Task: estimate the ML-DFT-r2SCAN result for SnFe4Al [No. 216].
Answer: imaginary part of the interband dielectric function at 0.75 eV 40.4

Task: estimate the ML-DFT-HSE06 result for TiAg2SnB2S6 [Pmn21].
Answer: predicted lowest direct bandgap 1.54 eV